Estimates for ideal, clean interfaces

P4/mmm CoPt(100) on top of Fm-3m Pt(110) by ML-predicted r2SCAN+rVV10 → work per unit area to separate the interface into two free surfaces 4.53 J/m2
Fm-3m Pt(110) on Fm-3m NaCl(100) by ML-predicted r2SCAN+rVV10 (remark: this method failed a lab check: work of separation) → work per unit area to separate the interface into two free surfaces 0.88 J/m2
P-31m PbSb2O6(10-11) on top of R3m InSe(0001) by ML-predicted r2SCAN+rVV10 → work per unit area to separate the interface into two free surfaces 0.32 J/m2
Au(111) on Si-ended Ti3SiC2(0001) (312 MAX structure) by ML-predicted r2SCAN+rVV10 (remark: this method has passed no lab check, and failed one on pairs that react) → reversible work per unit area to separate the interface into two free surfaces 2.84 J/m2
P63/mcm Zr5Al3C(0001) on top of P6/mmm YCu5(0001) by ML-predicted r2SCAN+rVV10 → work per unit area to separate the interface into two free surfaces 3.38 J/m2
Pm-3n W(110) on top of Pnma GeS(001) by ML-predicted r2SCAN+rVV10 (remark: this method failed a lab check: work of separation) → work per unit area to separate the interface into two free surfaces 2.35 J/m2
P6/mmm VB2(10-12) on top of Fd-3m PrMg2(100) by ML-predicted r2SCAN+rVV10 → work per unit area to separate the interface into two free surfaces 3.84 J/m2
P-31m Ta2N(0001) on P63/mmc ZrNi3(0001) by ML-predicted r2SCAN+rVV10 → work per unit area to separate the interface into two free surfaces 4.95 J/m2
I4/mmm Hf3Te2(001) on top of P-3m1 Sb2Te(0001) by ML-predicted r2SCAN+rVV10 → work per unit area to separate the interface into two free surfaces 0.33 J/m2
I41/amd Sn(101) on Fm-3m Ag(110) by ML-predicted r2SCAN+rVV10 → work per unit area to separate the interface into two free surfaces 1.67 J/m2
I-43m Li3NbO4(110) on I-42d CuInSe2(110) by ML-predicted r2SCAN+rVV10 → work per unit area to separate the interface into two free surfaces 0.66 J/m2
P63mc MoN(11-20) on top of Im-3m Fe(110) by ML-predicted r2SCAN+rVV10 → work per unit area to separate the interface into two free surfaces 3.83 J/m2
Cmcm FeAl6(001) on top of P21/c Ba2TiO4(001) by ML-predicted r2SCAN+rVV10 (remark: this method failed a lab check: work of separation) → work per unit area to separate the interface into two free surfaces 1.47 J/m2
P-3m1 CaMg2As2(10-11) on top of Ima2 Sr2In2O5(100) by ML-predicted r2SCAN+rVV10 → work per unit area to separate the interface into two free surfaces 1.82 J/m2
I4/mcm Fe2B(001) on top of Pcca BiGaO3(100) by ML-predicted r2SCAN+rVV10 (remark: this method failed a lab check: work of separation) → work per unit area to separate the interface into two free surfaces 2.15 J/m2
Pm-3m NiAl(110) on top of Pa-3 RuSe2(100) by ML-predicted r2SCAN+rVV10 (remark: this method failed a lab check: work of separation) → work per unit area to separate the interface into two free surfaces 1.63 J/m2